Approximate values from a learned model for known or invented materials (not calculations).

Q: What does ML-HSE06 with spin–orbit coupling give for an AlSb/MgSSe (18.75% Se) heterostructure grown on GaP(001) (remark: this method failed a lab check)?
A: The conduction-band edge of MgS0.8125Se0.1875 above that of AlSb is 0.47 eV.

Q: What does ML-HSE06 with spin–orbit coupling give for an In0.125Al0.6875Ga0.1875N/AlGaN (87.5% Al) heterostructure grown on Al0.8125Ga0.1875N(0001) (remark: this method failed a lab check)?
A: The conduction-band edge of Al0.875Ga0.125N above that of In0.125Al0.6875Ga0.1875N is 0.86 eV.

Task: estimate the ML-HSE06 with spin–orbit coupling result for Si0.09375Ge0.90625/AlAs on GaAs(001) (remark: this method failed a lab check).
Answer: conduction-band edge of AlAs above that of Si0.09375Ge0.90625 -0.05 eV

Q: What does ML-HSE06 with spin–orbit coupling give for an AlGaAs (43.75% Al)/In0.25Al0.75As0.1875P0.8125 heterostructure grown on GaAs(001) (remark: this method failed a lab check)?
A: The conduction-band edge of In0.25Al0.75As0.1875P0.8125 above that of Al0.4375Ga0.5625As is -0.39 eV.

Task: estimate the ML-HSE06 with spin–orbit coupling result for an In0.0625Ga0.9375As0.25Sb0.75/In0.25Ga0.75P0.125Sb0.875 heterostructure grown on AlAs(110) (remark: this method failed a lab check).
Answer: conduction-band edge of In0.25Ga0.75P0.125Sb0.875 above that of In0.0625Ga0.9375As0.25Sb0.75 -0.07 eV

Q: What does ML-HSE06 with spin–orbit coupling give for Si0.6875Ge0.3125/Si0.46875Ge0.53125 on Si0.25Ge0.75(001) (remark: this method failed a lab check)?
A: The conduction-band edge of Si0.46875Ge0.53125 above that of Si0.6875Ge0.3125 is 0.21 eV.

Q: What does ML-HSE06 with spin–orbit coupling give for In0.3125Ga0.6875As0.9375P0.0625/Si0.03125Ge0.96875 on Si0.25Ge0.75(001) (remark: this method failed a lab check)?
A: The conduction-band edge of Si0.03125Ge0.96875 above that of In0.3125Ga0.6875As0.9375P0.0625 is 0.27 eV.

Task: estimate the ML-HSE06 with spin–orbit coupling result for an InGaAs (12.5% In)/HgMgSe (43.75% Hg) heterostructure grown on AlAs0.25Sb0.75(001) (remark: this method failed a lab check).
Answer: conduction-band edge of Hg0.4375Mg0.5625Se above that of In0.125Ga0.875As 0.12 eV

Task: estimate the ML-HSE06 with spin–orbit coupling result for a ZnSeTe (12.5% Te)/Al0.1875Ga0.8125As0.9375Sb0.0625 heterostructure grown on GaAs(001) (remark: this method failed a lab check).
Answer: conduction-band edge of Al0.1875Ga0.8125As0.9375Sb0.0625 above that of ZnSe0.875Te0.125 0.02 eV

Q: What does ML-HSE06 with spin–orbit coupling give for a SiGe (15.625% Ge)/SiGe (81.25% Ge) heterostructure grown on Si0.25Ge0.75(001) (remark: this method failed a lab check)?
A: The conduction-band edge of Si0.1875Ge0.8125 above that of Si0.84375Ge0.15625 is 0.63 eV.

Task: estimate the ML-HSE06 with spin–orbit coupling result for AlAs0.625P0.375/In0.25Al0.4375Ga0.3125As0.875P0.125 on GaAs(001) (remark: this method failed a lab check).
Answer: conduction-band edge of In0.25Al0.4375Ga0.3125As0.875P0.125 above that of AlAs0.625P0.375 0.31 eV

Q: What does ML-HSE06 with spin–orbit coupling give for a CdMgSe (81.25% Cd)/Al0.8125Ga0.1875As0.1875Sb0.8125 heterostructure grown on Zn0.5Cd0.5Se(001) (remark: this method failed a lab check)?
A: The conduction-band edge of Al0.8125Ga0.1875As0.1875Sb0.8125 above that of Cd0.8125Mg0.1875Se is 0.92 eV.

Q: What does ML-HSE06 with spin–orbit coupling give for a Zn0.125Cd0.8125Mg0.0625Te/CdTe heterostructure grown on CdS0.25Te0.75(001) (remark: this method failed a lab check)?
A: The conduction-band edge of CdTe above that of Zn0.125Cd0.8125Mg0.0625Te is -0.09 eV.

Task: estimate the ML-HSE06 with spin–orbit coupling result for Si0.96875Sn0.03125/CdS0.9375Te0.0625 on In0.4375Al0.5625As(001) (remark: this method failed a lab check).
Answer: conduction-band edge of CdS0.9375Te0.0625 above that of Si0.96875Sn0.03125 0.09 eV

Task: estimate the ML-HSE06 with spin–orbit coupling result for MgS0.6875Se0.3125/In0.1875Al0.625Ga0.1875P on InP(110) (remark: this method failed a lab check).
Answer: conduction-band edge of In0.1875Al0.625Ga0.1875P above that of MgS0.6875Se0.3125 -0.46 eV

Task: estimate the ML-HSE06 with spin–orbit coupling result for Hg0.1875Mg0.8125Se/GaP0.1875Sb0.8125 on Hg0.1875Mg0.8125Se(001) (remark: this method failed a lab check).
Answer: conduction-band edge of GaP0.1875Sb0.8125 above that of Hg0.1875Mg0.8125Se 0.23 eV

Q: What does ML-HSE06 with spin–orbit coupling give for InAs/MgTe0.875Se0.125 on Al0.625Ga0.375Sb(001) (remark: this method failed a lab check)?
A: The conduction-band edge of MgTe0.875Se0.125 above that of InAs is 1.72 eV.

Q: What does ML-HSE06 with spin–orbit coupling give for an InGaAs (56.25% In)/In0.5625Al0.0625Ga0.375As heterostructure grown on InP(001) (remark: this method failed a lab check)?
A: The conduction-band edge of In0.5625Al0.0625Ga0.375As above that of In0.5625Ga0.4375As is 0.05 eV.

Q: What does ML-HSE06 with spin–orbit coupling give for Cd0.625Mg0.375Te/Cd0.6875Mg0.3125Te on CdS0.375Te0.625(001) (remark: this method failed a lab check)?
A: The conduction-band edge of Cd0.6875Mg0.3125Te above that of Cd0.625Mg0.375Te is -0.06 eV.

Task: estimate the ML-HSE06 with spin–orbit coupling result for an AlAsP (68.75% P)/InP heterostructure grown on GaAs(001) (remark: this method failed a lab check).
Answer: conduction-band edge of InP above that of AlAs0.3125P0.6875 0.01 eV

Q: What does ML-HSE06 with spin–orbit coupling give for an In0.3125Ga0.6875As0.75Sb0.25/InGaP (87.5% In) heterostructure grown on InP(001) (remark: this method failed a lab check)?
A: The conduction-band edge of In0.875Ga0.125P above that of In0.3125Ga0.6875As0.75Sb0.25 is 0.19 eV.

Task: estimate the ML-HSE06 with spin–orbit coupling result for Ge/Si0.75Ge0.21875Sn0.03125 on Si0.5Ge0.5(001) (remark: this method failed a lab check).
Answer: conduction-band edge of Si0.75Ge0.21875Sn0.03125 above that of Ge -0.42 eV

Task: estimate the ML-HSE06 with spin–orbit coupling result for a CdSTe (87.5% Te)/CdTe heterostructure grown on Zn0.125Cd0.875Te(001) (remark: this method failed a lab check).
Answer: conduction-band edge of CdTe above that of CdS0.125Te0.875 0.17 eV

Task: estimate the ML-HSE06 with spin–orbit coupling result for an In0.625Ga0.375As0.5Sb0.5/AlGaSb (6.25% Al) heterostructure grown on InP(001) (remark: this method failed a lab check).
Answer: conduction-band edge of Al0.0625Ga0.9375Sb above that of In0.625Ga0.375As0.5Sb0.5 0.64 eV

Task: estimate the ML-HSE06 with spin–orbit coupling result for In0.4375Al0.5625As/In0.25Al0.75As0.625Sb0.375 on GaAs(001) (remark: this method failed a lab check).
Answer: conduction-band edge of In0.25Al0.75As0.625Sb0.375 above that of In0.4375Al0.5625As -0.06 eV

Q: What does ML-HSE06 with spin–orbit coupling give for an InAs/GaAsSb (75% Sb) heterostructure grown on AlP(001) (remark: this method failed a lab check)?
A: The conduction-band edge of GaAs0.25Sb0.75 above that of InAs is 0.62 eV.

Task: estimate the ML-HSE06 with spin–orbit coupling result for a CdSTe (25% Te)/InAlP (56.25% In) heterostructure grown on InP(001) (remark: this method failed a lab check).
Answer: conduction-band edge of In0.5625Al0.4375P above that of CdS0.75Te0.25 0.70 eV

Task: estimate the ML-HSE06 with spin–orbit coupling result for a ZnCdSe (56.25% Zn)/Zn0.25Mg0.75Se0.75Te0.25 heterostructure grown on InP(001) (remark: this method failed a lab check).
Answer: conduction-band edge of Zn0.25Mg0.75Se0.75Te0.25 above that of Zn0.5625Cd0.4375Se 0.75 eV

Q: What does ML-HSE06 with spin–orbit coupling give for an InGaP (50% In)/Al0.375Ga0.625As0.75Sb0.25 heterostructure grown on GaAs(001) (remark: this method failed a lab check)?
A: The conduction-band edge of Al0.375Ga0.625As0.75Sb0.25 above that of In0.5Ga0.5P is 0.18 eV.

Task: estimate the ML-HSE06 with spin–orbit coupling result for an InGaAs (93.75% In)/In0.6875Al0.125Ga0.1875As0.1875P0.8125 heterostructure grown on InP(001) (remark: this method failed a lab check).
Answer: conduction-band edge of In0.6875Al0.125Ga0.1875As0.1875P0.8125 above that of In0.9375Ga0.0625As 0.59 eV

Q: What does ML-HSE06 with spin–orbit coupling give for an In0.1875Al0.6875Ga0.125N/CdZnO (6.25% Cd) heterostructure grown on Cd0.125Zn0.875O(0001) (remark: this method failed a lab check)?
A: The conduction-band edge of Cd0.0625Zn0.9375O above that of In0.1875Al0.6875Ga0.125N is -0.76 eV.

Q: What does ML-HSE06 with spin–orbit coupling give for AlSb/AlAs0.125Sb0.875 on InAs(001) (remark: this method failed a lab check)?
A: The conduction-band edge of AlAs0.125Sb0.875 above that of AlSb is -0.02 eV.